Estimates from a network trained on simulations for possibly hypothetical materials (not simulated directly).

According to ML-r2SCAN+rVV10 with HSE06 band edges, Fe(110) bonded to LiTaO3(11−20) has an Ec − EF at the interface of 1.28 eV.

According to ML-r2SCAN, Mg2(PO4)Cl [Pna2_1] has a G of 44.2 GPa.

According to ML-r2SCAN, amorphous B92Si8 oxide (remark: a learned potential made the glass) has a static dielectric constant ε0 of 3.64.

According to an ML model of a dielectric-dependent hybrid with spin–orbit coupling, the β-AlGaO3/β-Al1.5In0.25Ga0.25O3 heterojunction (substrate: β-Al0.5Ga1.5O3(010)) (remark: this method failed a lab check) has a conduction band offset of the second layer with respect to the first layer of -0.16 eV.

According to ML-r2SCAN, a dilute Sn solute in Rh [Fm-3m] has a heat of solution with respect to the pure elemental solute of -0.70 eV.

According to ML-HSE06, ordered VIn0.5Ga0.5Te4(100) surface [Cmm2] (from the bulk band edges) has an ionization potential of 5.27 eV.

At the ML-r2SCAN+U+rVV10 level, InGaCl4 [P-42c] shows a bulk modulus B of 14.3 GPa.

According to ML-r2SCAN, non-crystalline Al0.24Te0.76 (remark: a learned potential made the glass) has a static dielectric constant ε0 of 19.5.

According to ML-r2SCAN, YRu2GeC [Cmcm] (remark: without LO-TO splitting) has a highest optical phonon frequency at Γ of 789 1/cm.

At the ML-r2SCAN level, Ag3Sb/ZnO(10-10) shows an interface energy of 0.91 J m⁻².

At the ML-r2SCAN+rVV10 level, amorphous Zr48P39Ag13 oxide (remark: a learned potential made the glass) shows a tensile modulus of 80 GPa.

According to ML-r2SCAN, Zr8Al3FeSi6Rh2 [P21/m] has a G of 92 GPa.

At the ML-r2SCAN+rVV10 with HSE06 band edges level, lithium in an interstitial position in MgHg2S3 [Imm2] (remark: further charges may be stable) shows a (+/0) CTL above the VBM of 1.55 eV.

At the ML-r2SCAN level, Al2Ge2O7(100) surface [P2_1/c] (from the bulk band edges) shows an ionization potential of 9.07 eV.

At the ML-r2SCAN with hybrid band edges level, a monolayer MoS2 channel with an amorphous Ti0.7Si0.3O1.22Sn0.52 dielectric (remark: a learned potential made the glass; this method failed a lab check) shows an electron barrier height of 1.27 eV.

According to ML-r2SCAN+rVV10, a-Sn0.69Ge0.27As0.04 (remark: a learned potential made the glass) has a formation energy relative to the pure elements of 0.19 eV per atom.

According to ML-r2SCAN, ZrCr2/BeTe(001) has an interface energy of 0.44 J m⁻².

At the ML model of a learned potential level, non-crystalline Ge0.44Te0.56 shows a density (d) of 5.47 g/cc.

According to ML-r2SCAN+rVV10, the SiB3(110) (Imma)/SrF2(111) (Fm-3m) interface, coincidence cell 2 (remark: this method failed a lab check) has a work of separation W_sep of 0.91 J m⁻².

According to ML-HSE06, C22H26CdN8O6 [P-1] has a predicted VBM–CBM gap of 4.22 eV.

According to ML-r2SCAN, ordered Rh2Sn0.875Si0.125(021) surface [Cm] has a specific surface energy of 1.68 J m⁻².

At the ML-r2SCAN with HSE06 band edges level, Ni3Sn4/Si(001) (remark: this method failed a lab check) shows an Ec − EF at the interface of 0.60 eV.

According to ML-r2SCAN, Ra2Lu5O9 [P4/mmm] has an electrical resistivity at 300 K of 38.1 μΩ·cm.

According to ML-HSE06, Tm2GeO5 [C2/c] (remark: without LO-TO splitting) has a highest optical phonon frequency at Γ of 858 1/cm.